Approximate values from a learned model (not calculations)

[ML-r2SCAN] monoclinic indium tellurate in C2/c (remark: without LO-TO splitting): highest zone-center phonon = 778 cm⁻¹